Properties predicted by machine learning:

ML-r2SCAN predicts that the (211) surface of Ca4LaAu5 (space group P4/mmm) has an electron work function of 2.84 eV.